Values estimated by a neural network for real and hypothetical materials

SnSi2As3 (P4332), at 300 K by ML-DFT-r2SCAN => lattice contribution to thermal conductivity in the isotopically pure limit 6.4 W/(m·K)
Eu2Cu7Sn3 (P2/m), (001) facet by ML-RPBE => H adsorption energy (RPBE) -0.17 eV
Rb2KRuF6 (Fm-3m) by ML-DFT-r2SCAN => hole effective mass m_p* 25.5 m_0
amorphous As11Sn6Te83 by ML-r²SCAN+rVV10 (remark: a learned potential made the glass) => dens. 5.74 g/cm3